Output of a DFT surrogate for possibly hypothetical materials

crystal  symmetry  method  mean electron mass [m_e]
Ag4 S7 Si2 Sr1  No. 9  ML-DFT-r2SCAN  0.29
C14H15AlBBr4WO2  No. 2  ML-r2SCAN+rVV10  10.1
C3H9I3P2  No. 14  ML-r2SCAN+rVV10  1.88
Ni7(TeO3)6Br2  P-1  ML-r2SCAN+U  7.9
Au2 Br9 Cl3 Os2  No. 119  ML-DFT-r2SCAN  3.0
SrZnGe(PO4)2  P-1  ML-r2SCAN+U  1.75
C11H19Br2NO3RuS2  No. 2  ML-r2SCAN+rVV10  8.2
Br4 Cs1 Pd1 Rb1  No. 146  ML-r2SCAN+rVV10  1.77
TlBe2(BO3)F2  R32  ML-DFT-r2SCAN  0.87
Ba2 Ge1  No. 62  ML-DFT-r2SCAN  0.31
As1 K2 Rb4 Sb1  No. 187  ML-r2SCAN+rVV10  0.162
B6 F36 K5 Rb7 Sc2  No. 31  ML-DFT-r2SCAN  9.9
B1 Rb1 Se2  No. 167  ML-r2SCAN+rVV10  2.00
Mg1 Sn1 Te4 Tl2  No. 121  ML-r2SCAN+rVV10  0.34
Cd1 F6 Sn1  No. 5  ML-DFT-r2SCAN  0.55
Ag1 Al2 F8 Na1  No. 38  ML-DFT-r2SCAN  0.65
F5 Fr2 Mo1  No. 123  ML-r2SCAN+U  0.57
Ba1 Cu1 O8 Se2  No. 14  ML-DFT-r2SCAN  24.7
Be2V2Si2Hg2O13  P21/c  ML-DFT-r2SCAN  2.9
C16H8F6O6S2  P-1  ML-r2SCAN+rVV10  4.9
F21 La3 Pb1 Sn2  No. 14  ML-DFT-r2SCAN  1.59
Ga1 Mn1 O5 Sn1  No. 58  ML-r2SCAN+U  1.62
Ba3 N20 Sc10 Sr2 Ti5  No. 166  ML-DFT-r2SCAN  0.56
Na4Al3InS8  Cmce  ML-r2SCAN+rVV10  0.58
Ba6 F27 Ni2 Rb3 Sr4  No. 12  ML-r2SCAN+U  28
H11C14N5  Pca21  ML-HSE06 with spin-orbit coupling where it matters  4.2
Al1 Fe2 N3  No. 156  ML-r2SCAN+rVV10  2.73
B1 K1 O8 P2 Ra1  No. 9  ML-DFT-r2SCAN  0.51
C2O6ClN5  P212121  ML-r2SCAN+rVV10  12.0
Hg1 I3  No. 5  ML-r2SCAN+rVV10  0.87
O3 Ra2 Rb2  No. 12  ML-r2SCAN+rVV10  0.42
C16H36N4NiO4P2W4  No. 2  ML-r2SCAN+rVV10  15.3